crystal  space group  functional  effective hole mass for density of states calculations [m_0]
MgCs2S2  Ibam, No. 72  ML-r²SCAN+rVV10  3.3
RuRbLiCl6  R-3, No. 148  ML-r²SCAN+rVV10  8
W2Mn2Sr3O11  P1, No. 1  ML-r²SCAN+U  8
Cs3Li2PuBr9  P-3m1  ML-r²SCAN+rVV10  3.7
KH7BrOF5  P21/c, No. 14  ML-r²SCAN+rVV10  19
KPb2CeBr8  P2/m  ML-r²SCAN+U  18
RbZnCdBr5  P-421m  ML-r²SCAN+rVV10  5
K4Ru2OBr10  I4/mmm  ML-r²SCAN+rVV10  5
NbTiSc3O9  P21, No. 4  ML-r²SCAN  5
CdMgCl4  R-3m, No. 166  ML-r²SCAN+U+rVV10  8
SbPoBr  P3m1  ML-r²SCAN+rVV10  0.6
FeCs3F6  P21, No. 4  ML-r²SCAN+U  20
C10H13NOSe  P-1, No. 2  ML-r²SCAN+rVV10  8
In2Li2SrRaF12  P-1, No. 2  ML-r²SCAN  19
Na3I2Br  P-3m1  ML-r²SCAN+rVV10  4
Th2Np2O7  Fd-3m  ML-r²SCAN  11